Estimates, from a fitted model

ZnAl$_5$EuO$_{10}$, ML-estimated thermal conductivity: 8.9 W/(m K) (RT)
Gd$_{0.75}$Sm$_{0.25}$ exhibits an ML-estimated Poisson's ratio of 0.26.
Furthermore, CuLuGe exhibits an ML-estimated polycrystalline shear modulus of 60 GPa.
The ML-estimated volume per atom of AlFeSc is 15.7 Å³ per atom.
Input parameters for Cs$_{1.6}$In$_{0.4}$KTiF$_6$: ML-estimated band gap = 2.5 eV
Mn$_3$HfS$_8$ exhibits an ML-estimated total thermal conductivity of 13 W m⁻¹ K⁻¹.
Note that the room-temperature ML-estimated band gap of Hg$_3$P$_{0.1}$As$_{0.9}$Se$_4$Br is 1.98 eV.
Does anyone have the ML-estimated a-axis length of MgPtTm$_4$ (space group F$\bar{4}$3m, no. 216) handy?
It's 17.7 Å.
props['Ce3Zn2As6']['ML-estimated volume per atom'] = '23.3 Å³/atom'
In contrast, YbTe4IO9 has an ML-estimated bulk modulus of 39.7 GPa.
For comparison, Ca7TiSn3S9F12 has an ML-estimated average atomic volume of 17.1 Å³.
"MgRbAs","ML-estimated thermal conductivity","3.22 W/(m K)"